Estimated by a model fitted to DFT

surrogate HSE06 gives C on As's site next to interstitial Be in zinc-blende GaAs (remark: shallow levels aren't counted) a +1/-1 charge-state transition energy above the VBM of 1.31 eV.